{"formula": "a-Ag0.36Se0.64", "xc": "ML-r2SCAN+rVV10", "remark": "a learned potential made the glass", "formation energy [eV/atom]": 0.0}